| compound | space group | case | theory | remark | result |
|---|---|---|---|---|---|
| AgInS2 (AIS) | I-42d, #122 | N-for-S substitution (NS) | ML-r2SCAN with HSE06 band edges | further charges may be stable | transition level ε(0/1-) measured from the VBM 0.68 eV |
| Ta2Th2O9 | C2221, #20 | - | ML-r2SCAN | - | κL (avg., isotopically pure, 300 K, r2SCAN-BTE) 2.97 W m-1 K-1 |
| Pb(111) on a Li2O(111) (antifluorite type) substrate | - | - | ML-r2SCAN+rVV10 with HSE06 band edges | - | n-type Schottky barrier height 4.98 eV |
| amorphous 68.7SiO2·16.4GeO2·12.3HfO2·2.6B2O3 | - | - | ML-r2SCAN | a learned potential made the glass | dielectric constant κ (static) 4.95 |
| monolayer ZrS2 on Au(111) | - | - | ML-r2SCAN+rVV10 with HSE06 band edges | this method failed a lab check | n-type Schottky barrier height 0.33 eV |
| Ba3Ir4Ga4 | R3 | - | ML-r2SCAN | - | estimated energy band gap 0.00 eV |
| a-Si22As18Se60 | - | - | ML-r2SCAN with HSE06's shift | a learned potential made the glass; this method failed a lab check | estimated Tauc gap energy ET 2.09 eV |
| amorphous 75.7SiO2·13Al2O3·11.3TiO2 | - | - | ML-r2SCAN | a learned potential made the glass | energy of formation per atom -2.97 eV per atom |
| Mn2IBr2F | P3m1, #156 | - | ML-r2SCAN+U | - | hole effective mass mh* 1.34 m_0 |
| cubic Nb3Sn(110) covered by cubic YAg(110) | - | - | ML-r2SCAN+rVV10 | this method failed a lab check | work per unit area to separate the interface into two free surfaces 3.05 J m-2 |
| a-W17La12Si71 | - | - | ML-r2SCAN | a learned potential made the glass | gravimetric density 6.45 g/cm3 |
| Al7InN2 | Fm-3m | (331) surface | ML-r2SCAN | - | γ_surf 0.78 J m-2 |
| PtAlCr4S8 | P3221 | Al and Pt on each other's sites, charge: 0 | ML-r2SCAN+rVV10 | - | energy cost of swapping two nearby atoms 1.19 eV |
| KYMg4Se4Te2 | P-3m1 | temperature: 300 | ML-r2SCAN | - | κL (avg., isotopically pure, 300 K, r2SCAN-BTE) 5.7 W m-1 K-1 |
| PtIn2Sc2Ba6Se11 | P2/c, #13 | - | ML-r2SCAN and r2SCAN+rVV10 | - | high-frequency dielectric constant ε∞ 7.34 |
| Ag3SbS4 | I-42m | Ag and Sb on each other's sites, charge: 0 | ML-r2SCAN | - | energy cost of swapping two nearby atoms 2.38 eV |
| V4Lu3InO16 | Pccn, #56 | - | ML-r2SCAN | without LO-TO splitting | ω_max(Γ) 958 cm^-1 |
| InTi2(100) surface | I4/mcm, #140 | - | ML-r2SCAN | - | work function φ 3.94 eV |
| Co3ScC3(0001) surface | R-3c, #167 | - | ML-r2SCAN | - | work function φ 3.25 eV |
| In(101) on a Sn-terminated CaSnO3(010) (orthorhombic perovskite type) substrate | - | - | ML-r2SCAN+rVV10 | this method failed a lab check | reversible work per unit area to separate the interface into two free surfaces 1.15 J m-2 |
| Co2TaYSb2 | Pmn21, #31 | - | ML-r2SCAN | - | electron effective mass 1.56 m_0 |
| Ti9Li3O20 | P4/mmm, #123 | - | ML-r2SCAN | - | incompressibility 156 GPa |
| Ir alloyed with La (T = 900 K) | - | - | ML-r2SCAN | - | ΔG_seg at grain boundaries -2.18 eV |
| InMgO3 | Cmcm, #63 | - | ML-r2SCAN+U | - | enthalpy of formation -1.95 eV per atom |